# Output of a DFT surrogate for possibly hypothetical materials

- Ga<sub>3</sub>SiCN<sub>3</sub> (P3m1, No. 156): ML-r2SCAN+rVV10 hole mass 1.15 m_e
- Cr3Ni3Ge2Pd8 (Pmmm): ML-DFT (r2SCAN) mean linear thermal expansion at 300 K 13.0 ppm/K